Learned estimates of DFT results for possibly hypothetical materials (not first-principles results).

[ML-r2SCAN on a learned potential's paths] Sn2O (#160), oxygen vacancy hopping, path: the easiest: migration barrier = 1.0 eV
[ML-r2SCAN+U on a learned potential's paths] MgBaO2 (#63), barium vacancy hopping, ion charge: 2, path: the easiest: migration barrier = 1.9 eV
[ML-HSE06 on a learned potential's paths] Ba2GeO4 (P-43m), Ba migration by the vacancy mechanism, charge: 2, path: the easiest: migration barrier = 1.1 eV
[ML-HSE06 on a learned potential's paths] TiSr3O5 (#130), oxygen vacancy hopping, ion charge: -2, path: the easiest: migration barrier = 0.6 eV